# Approximate values from a learned model for known or invented materials (not simulated directly)

Calculations on the yttrium niobium sulfide YNbS<sub>2</sub> in No. 187 with ML-r²SCAN yield a G-modulus of 79 GPa.